Estimates from a network trained on simulations for materials that may not exist (not calculations)

ML-r2SCAN+rVV10 predicts that a neutral Te vacancy in CsCaGeTe3 (P-31m) (Te-rich) has a formation energy of 1.62 eV. ML-r²SCAN predicts that V_N[0] in CdAl39N40 (I-4) (N-rich conditions) has a formation energy of 1.34 eV. ML-r²SCAN gives a neutral Ag vacancy in AgTaTe3 (Cmcm) (Ag-rich) a formation energy of 0.21 eV. ML-r²SCAN predicts that V_Zr[0] in ZrPtCu (Cmcm) (Zr-rich conditions) has a formation energy of 3.82 eV. ML-r²SCAN predicts that a neutral N vacancy in UZrN2 (R-3m) (N-rich) has a formation energy of 4.32 eV. ML-r²SCAN predicts that V_O[0] in KBe2(BO3)F2 (KBBF) (R-3c) (O-rich conditions) has a formation energy of 7.35 eV. ML-r2SCAN+rVV10 gives V_K[0] in KSn3As3 (Pnma) (K-rich conditions) a formation energy of 2.36 eV. ML-r²SCAN predicts that V_Nb[0] in Nb13Fe16W39 (C2/m) (Nb-rich conditions) has a formation energy of 3.25 eV. ML-r²SCAN predicts that a neutral N vacancy in YMoN3 (Pna21) (N-rich) has a formation energy of 1.40 eV. ML-r²SCAN gives a neutral Hg vacancy in Cs2HgPu3O12 (P-1) (Hg-rich) a formation energy of 2.84 eV. ML-r²SCAN predicts that V_Ge[0] in Mg2Rh5GeB2 (P4/mbm) (Ge-rich conditions) has a formation energy of 2.46 eV. ML-r²SCAN predicts that V_Ge[0] in Ti4Co4Ge7 (I4/mmm) (Ge-rich conditions) has a formation energy of 1.17 eV.